Machine-learning estimates, not calculations

crystal; symmetry; case; theory; Eb (positive means attraction) for (In_Sr-Ni_Ti)^+1 from In_Sr^+1 + Ni_Ti^0 [eV]
tetragonal SrTiO3; I4/mcm, No. 140; In_Sr–Ni_Ti pair; ML-estimated hybrid DFT (HSE06); 0.09